These calculated values have been blurred a little, so none is exact.

Based on approximate r2SCAN, the migration barrier within the (0 0 1) plane for diffusion of the Be(La)-V(La) complex in hexagonal lanthana (q = -4) (remark: The guest and the vacancy have formal charges of one sign, so they may repel, and be kept together only by the definition) is estimated at 0.2 eV.
The pair binding energy for neutral defects (energy cost of separating the pair) for Lu on Hf's site next to Zr on Hf's site in monoclinic HfO2 (P21/c), according to approximate HSE06, is about -0.64 eV.
At the approximate r2SCAN level, the max. ETS over solute jumps for diffusion of the Ge(Si)-V(Si) complex in 3C-silicon carbide (q = 0, unpaired electrons: 2) is about 3.57 eV.
The approximate PBE0 number for the (0/+1) charge transition level above the VBM of the vacancy–Ge complex (VGa–GeGa) in beta-gallium(III) oxide (remark: the host may rearrange around Ge_Ga–v_Ga(+1)) is 1.5 eV.
The table lists the approximate PBE0 pair binding energy for Al(Si)^{+1} + C(O)^{+2} -> (Al(Si)–C(O))^{+3} (energy cost of separating the pair) for Al on Si's site next to C on O's site in alpha-quartz SiO2 (P3221) (remark: Al_Si–C_O(+3) may not be converged) as 5.75 eV.
